ML-r2SCAN + SOC predicts that CaZn₂TeO₂ (Fddd) has an energy separation of the spin-split valence bands of 0.00 meV.
ML-r2SCAN + SOC predicts that C₁₂H₃₂N₂O₂₀P₄Sn₆ (P-1) has an energy separation of the spin-split valence bands of 0.00 meV.
ML-r2SCAN + SOC predicts that Ba₉Si₄O (I4/m) has an energy separation of the spin-split valence bands of 0.00 meV.
ML-r2SCAN + SOC gives Mg₃MoO₆ (R-3) an energy separation of the spin-split valence bands of 0.00 meV.